Pr₃CoMn₂O₉ (space group C2/m, No. 12) was studied in ML-r2SCAN+U (remark: 4f levels left out), where its predicted band gap equals 0.09 eV.
Within ML-r2SCAN with hybrid band edges, 4H-SiC covered by a-Sr₀.₆Sn₀.₄O₁.₄ (remark: a learned potential made the glass; this method failed a lab check) is found to have an electron barrier of -1.09 eV.
amorphous Hf₀.₈₂La₀.₁₈O₀.₈₇₇N₀.₆₈₉ was studied in ML-r2SCAN+rVV10 (remark: a learned potential made the glass), where its Young's modulus equals 139 GPa.
HgInGaSe₄ (space group I-4, No. 82) was studied in ML-HSE06+D3, where its predicted band gap equals 1.70 eV.
amorphous (Y₂O₃)₀.₂₉₅(TiO₂)₀.₃₈₈(P₂O₅)₀.₁₄₄(ZrO₂)₀.₁₇₃ was studied in ML-r2SCAN+rVV10 (remark: a learned potential made the glass), where its density equals 4.40 g/cm³.
CsCeF₅ (space group I4₁/a, No. 88) was studied in ML-DFT (r2SCAN), where its shear modulus equals 17.1 GPa.
Within ML-DFT (r2SCAN), amorphous W₆₉Fe₁₄P₁₃N₄ (remark: a learned potential made the glass) is found to have a formation energy of 0.20 eV/atom.
Within ML-r2SCAN+rVV10, Mg(0001) on B-ended W2B(001) (CuAl2 structure) (remark: this method failed a lab check) is found to have a work of separation of 2.44 J/m².
CoSi₂N₃(001) surface (space group Cmc2₁, No. 36) was studied in ML-BEEF-vdW, on RPBE's structures, where its adsorption energy of H by BEEF-vdW equals -0.77 eV.
Cs₆Te₂S (space group I4/mmm, No. 139) was studied in ML-r2SCAN+rVV10, where its mean electron mass equals 0.37 m_e.
BaMgBiSi₂ (space group I-4m2, No. 119) was studied in ML-DFT (r2SCAN), where its bulk modulus equals 48.9 GPa.
Within ML-r2SCAN+rVV10 with HSE06 band edges, Fmmm Cs2P3(111) on F-43m CdTe(111)A, fit 2 is found to have a valence offset (film less substrate) of 0.71 eV.
Within ML-r2SCAN+rVV10, ThP(100) covered by AuSn(0001) (remark: this method failed a lab check) is found to have a work of separation of 1.78 J/m².
C₇H₉NO₆S (space group P-1, No. 2) was studied in ML-r2SCAN+rVV10, where its shear modulus equals 8.2 GPa.
The As_Pd + Pd_As antisite pair in SrPd₂As₂ (space group I4/mmm, No. 139) (charge: 0) was studied in ML-DFT (r2SCAN), where its energy to exchange two nearby atoms equals 1.44 eV.
The (110) surface of Cu2HgSiS4 (space group Pmn21) (from the bulk band edges) was studied in ML-DFT (r2SCAN), where its ionization energy equals 4.98 eV.